Estimates, from a fitted model

Table. ML-estimated bandgap [eV].
Cd0.07Sn0.93Te (cadmium tin telluride): 0.25
RbCe3HoGeS10: 2.17
Mo0.64W0.36S2 (molybdenum tungsten sulfide): 2.00
RbSnCl0.6Br2.4: 2.40
Al3InO9Sr3: 5.10
Tb2SiS5: 2.66
Bi8.97Au0.03Se6O7.5: 0.84
Rb7BaLa5W3O21: 3.95
MgMnF6 (magnesium manganese fluoride): 3.45
GaAs0.02P0.98O4: 6.95
MoS1.8Te0.2: 1.62
Ga0.8Sb1.2Te0.06: 0.65
AlTl2SbS4: 2.16
Zn2SnSe4 (zinc tin selenide): 1.77
Eu0.95Sr0.05Zn2As2 (europium strontium zinc arsenide) [P-3m1]: 1.10
Zr0.99Mn0.01O2: 5.14
K6PS5Cl: 3.35
Gd1.8Fe0.2O3 (gadolinium iron oxide): 3.94
CaSe0.96S0.04: 4.03
Na2Si2Zn3S8: 3.72
MgAlRhW3S10: 0.90
Cd0.2Ga0.43Sb0.8Se0.57: 1.01
CdAg2Br4 (cadmium silver bromide): 3.08
SrTeS2: 1.64